Estimates, from a fitted model

For each compound: ML-estimated C11 [GPa]; ML-estimated average volume per atom [Å³]; ML-estimated bulk modulus B [GPa]; ML-estimated thermal conductivity [W m⁻¹ K⁻¹]
LiYCl4, 43.6 23.9 28.7 1.43
Al0.8Co6.32W0.792Nb0.088, 274 11.62 207 19.0
BaRbF3 (space group Pm-3m), 73 22.0 38.1 1.85
Nb0.3Zr0.7, 131 21.6 102 12.7
Cd2Cl7K3, 39.9 27.4 22.1 0.99
DyInSbP, 106 26.4 67 3.58
Zn25Sc21, 122 18.60 79 27.8
Ba3CoBi2O9, 159 15.06 107 1.49
Pt0.3Pd0.7, 282 14.82 225 64
F2, 6.3 15.15 4.01 2.33
Mn3Sc2Ge3S12, 90 21.1 53 1.58
Cd0.03In0.97Te, 50 30.8 30.3 0.80
K0.8Pd0.2C, 31.6 24.2 26.7 2.98
Zn3Al2Si3O12, 294 9.52 179 3.86
LuAg, 115 22.1 82 43.3
HEuBr4, 33.5 27.6 17.6 1.15
HfCa2S4, 94 24.1 59 2.13
GaO4V, 223 11.91 111 3.86
Fe0.9Rh1.1, 245 13.52 196 41.3
Ca2GeBr4O14, 64 14.90 37.5 1.39
SiHgBr5, 18.8 32.7 12.1 0.483
Ag0.95Au0.05 (space group Fm-3m), 129 17.06 107 324
Ca2Si3GeO10, 192 11.33 136 2.69
TiO3, 224 10.99 85 4.91
ReGe (space group I41md), 355 14.81 233 11.0
rubidium strontium fluoride, 87 20.1 42.7 2.37
Fe0.329Co0.1667Pd0.5003Al0.004, 247 13.48 177 68
Eu0.04Ba0.96, 14.7 62.1 9.5 6.2
TaSr3Br11, 27.5 31.7 18.1 0.386
Mn17Ge31, 161 14.92 91 8.8
gallium monoiodide, 35.1 32.8 19.9 1.13
Mg0.21Nb0.79O3Pb, 152 13.61 97 1.22